| formula | method | interfacial energy σ [J m⁻²] |
|---|---|---|
| WSi2 on AlGaAs2(001) | ML-r2SCAN | 2.10 |
| Yb on 3C-SiC(110) | ML-r2SCAN | 1.30 |
| Ti3Au on 4H-SiC(000-1) | ML-r2SCAN | 1.23 |
| PdGe on InGaP2(001) | ML-r2SCAN | 0.76 |
| ScAs on 6H-SiC(000-1) | ML-r2SCAN | 2.17 |
| W2B on ZnTe(110) | ML-r2SCAN | 2.19 |
| TiSb on Si(111), with Sb segregated at the interface | ML-r2SCAN | 0.72 |
| Mo3Ge on GaN(000-1) | ML-r2SCAN | 1.75 |
| Pt3Pb on ZnS(110) | ML-r2SCAN | 0.72 |
| WB2 on Ge(001) | ML-r2SCAN | 1.83 |
| YRh on β-Ga2O3(100) | ML-r2SCAN | -3.26 |
| Pd2B on CdZnTe2(001) | ML-r2SCAN | 0.61 |
| PdSb2 on β-Ga2O3(100) | ML-r2SCAN | 1.43 |
| VNi2 on AlN(0001) | ML-r2SCAN | 2.64 |
| Mo on AlGaN2(10-10) | ML-r2SCAN | 2.15 |
| W5Si3 on GaN(0001) | ML-r2SCAN | 1.95 |
| Ca5Au2 on InAlP2(001) | ML-r2SCAN | -1.25 |
| Cr3Ge on ZnSe(110) | ML-r2SCAN | 1.83 |
| Zn on Cd2SeTe(001) | ML-r2SCAN | 0.39 |
| ZrRuSi on c-BN(110) | ML-r2SCAN | 3.37 |
| CuZn on 4H-SiC(000-1) | ML-r2SCAN | 1.93 |
| Zr3Au on InGaAs2(001) | ML-r2SCAN | -0.68 |
| ReSi on 3C-SiC(110) | ML-r2SCAN | 2.40 |
| VIr on ZnSe(110) | ML-r2SCAN | 1.46 |
| Co on CdSe(0001) | ML-r2SCAN | 1.78 |
| ZrRuSi on CdS(10-10) | ML-r2SCAN | 0.10 |
| PtSn4 on GaN(10-10) | ML-r2SCAN | 1.38 |
| CaAu5 on AlGaN2(10-10) | ML-r2SCAN | 0.79 |
| ScPd on InAlP2(110) | ML-r2SCAN | -0.16 |
| MgB2 on O-terminated diamond(110) | ML-r2SCAN | -3.11 |
| NiSb on GaN(10-10) | ML-r2SCAN | 1.71 |
| Zr2Rh on Si(110), with segregated Mg | ML-r2SCAN | -0.25 |